Properties predicted by machine learning for known or invented materials (not first-principles results).

Li6MgTe4 (Cmcm) by ML-r²SCAN and PBEsol+U → εs 10.5
junction between InP and Al0.8125Ga0.1875P0.25Sb0.75 grown on GaAs(001) by ML-HSE06+SOC (remark: this method failed a lab check) → valence band offset of the first layer with respect to the second layer -0.83 eV
junction between PbTiO3 and LaAlO3 grown on SrTiO3(001) by an ML model of a dielectric-dependent hybrid+SOC (remark: this method failed a lab check) → conduction band offset of the second layer with respect to the first layer 1.91 eV
AlGaN2 (10-10)/Sc3Si5 interface by ML-r²SCAN with HSE06 band edges (remark: this method failed a lab check) → Schottky barrier height for electrons 1.51 eV
CaAg6Si2 (P4/mmm) by ML-PBEsol → enthalpy of formation -0.18 eV/atom
a-Lu0.7Si0.3O1.65/single-layer WSe2 heterojunction by ML-r²SCAN with hybrid band edges (remark: a learned potential made the glass; this method failed a lab check) → conduction band offset (insulator minus the semiconductor) 2.21 eV
CaInF3 (R3m) by ML-r2SCAN → valence-band hole effective mass 2.30 m₀
Mg2SiO4 (No. 62) by ML-r²SCAN0 (remark: without LO-TO splitting) → top zone-centre optical mode 1020 cm-1
LuAgO2 (No. 166) by ML-r2SCAN → direction-averaged phonon thermal conductivity of the isotopically pure crystal at 300 K from the Boltzmann transport equation with r2SCAN 14.1 W/m·K
LiBa2ReO6 (No. 225) by ML-r2SCAN → high-frequency dielectric constant 4.46
Lu5AlS9 (No. 2) by ML-r2SCAN → valence-band hole effective mass 1.27 m₀
ordered Ba1.5Sr1.5Ir(111) surface (No. 6) by ML-r2SCAN → γ_surf 0.37 J/m2
KInSe2 (C2/c) by ML-r²SCAN+rVV10 → valence-band hole effective mass 1.44 m₀
Li3CuSe3(110) surface (No. 198) by ML-r²SCAN+rVV10 → ionisation energy 5.05 eV
OAsSe (No. 52) by ML-r²SCAN+rVV10 → electron band mass 0.81 m₀
amorphous PbO–Ga2O3–Al2O3 (58.2 mol% PbO, 29.1 mol% Ga2O3, 12.8 mol% Al2O3) by ML-r²SCAN with HSE06's shift (remark: a learned potential made the glass; this method failed a lab check) → predicted Tauc optical gap 3.24 eV
tetragonal CoSn2 (101)/orthorhombic YAlO3 (100) interface by ML-r²SCAN+rVV10 with HSE06 band edges (remark: this method failed a lab check) → Schottky barrier height for electrons 3.21 eV
amorphous Mo87Ge13 by ML-r2SCAN (remark: a learned potential made the glass) → density (d) 9.64 g/cm³
MoPt2-type WPt2, (Pt_W + W_Pt) defect complex, charge: 0 by ML-r2SCAN → formation energy of a close antisite pair 1.50 eV
CsSCN (No. 62), H_i by ML-r²SCAN+rVV10 with HSE06 band edges (remark: further charges may be stable) → (0/+1) level relative to the valence band maximum 2.64 eV
single-layer BiOCl in contact with ZrSiSe by ML-r²SCAN+rVV10 → Wad (unrelaxed) 0.22 J/m2
Ta (No. 191), Rh at infinite dilution by ML-r2SCAN → solution energy relative to the elemental solute -1.28 eV
Y2ScPt4Si3 (No. 115) by ML-r2SCAN → free-carrier plasma frequency 3.47 eV
Mg2Ge2As3P (C2), P vacancy by ML-DD-RSH-CAM (remark: further charges may be stable) → (0/+1) level relative to the valence band maximum 0.62 eV